Ba2TaN3 (#15) was studied in ML-HSE06, where its high-frequency dielectric constant ε_∞ equals 5.32.
Ti5MnV2TeO15 (P-31c) was studied in ML-HSE06, where its high-frequency dielectric constant ε_∞ equals 5.62.
Sn12H24Br2RaN6O7 (C2) was studied in ML-HSE06, where its high-frequency dielectric constant ε_∞ equals 4.36.
Gd2CaTiO6 (#14) was studied in ML-r2SCAN and HSE06, where its high-frequency dielectric constant ε_∞ equals 4.30.
Within ML-r2SCAN, Cd8Sn7GeAu16S32 (#1) is found to have a r2SCAN-calculated ε_inf of 6.52.
Within ML-r2SCAN+U and HSE06, V2AgO3F3 (#1) is found to have a high-frequency dielectric constant ε_∞ of 4.01.
Within ML-r2SCAN and r2SCAN+rVV10, Cs2Zn3Cu2Sb2S10 (#12) is found to have a high-frequency dielectric constant ε_∞ of 6.04.
Within ML-r2SCAN, LiNaTiF6 (P321) is found to have a r2SCAN-calculated ε_inf of 2.17.
BaCaSiO4 (#11) was studied in ML-r2SCANh, where its high-frequency dielectric constant ε_∞ equals 2.93.
ZnAlPS (#156) was studied in ML-r2SCAN, where its r2SCAN-calculated ε_inf equals 6.38.
KBeAlCd4Te7 (#52) was studied in ML-r2SCAN, where its r2SCAN-calculated ε_inf equals 6.69.
KSrCrWO6 (#82) was studied in ML-r2SCAN, where its r2SCAN-calculated ε_inf equals 5.44.
CaRuF6 (#166) was studied in ML-HSE06, where its high-frequency dielectric constant ε_∞ equals 2.37.
Within ML-r2SCAN and r2SCAN+rVV10, Be3Te2Se (#9) is found to have a high-frequency dielectric constant ε_∞ of 6.57.
Rb2YPuSe4 (P2/m) was studied in ML-r2SCANh, where its high-frequency dielectric constant ε_∞ equals 4.88.
RbFe(CO3)2 (#148) was studied in ML-r2SCAN+U and HSE06, where its high-frequency dielectric constant ε_∞ equals 2.94.
C26H24N2O6 (#2) was studied in ML-r2SCAN+rVV10 and HSE06, where its high-frequency dielectric constant ε_∞ equals 3.04.
Ba4Ta2MoO12 (#160) was studied in ML-r2SCAN, where its high-frequency dielectric constant ε_∞ equals 4.56.
Within ML-HSE06, Ba3SrMg4F16 (#36) is found to have a high-frequency dielectric constant ε_∞ of 2.15.
ErNiSb (#216) was studied in ML-r2SCAN, where its high-frequency dielectric constant ε_∞ equals 16.7.
Within ML-r2SCAN and r2SCAN+rVV10, Ba3Mg3Se7S2 (#9) is found to have a high-frequency dielectric constant ε_∞ of 5.70.
Ag2FeAlO4 (P-3m1) was studied in ML-HSE06, where its high-frequency dielectric constant ε_∞ equals 5.57.
MgNiO2 (#62) was studied in ML-r2SCAN+U and HSE06, where its high-frequency dielectric constant ε_∞ equals 3.88.
Within ML-r2SCAN, CsAlSiO4 (Pna21) is found to have a high-frequency dielectric constant ε_∞ of 2.49.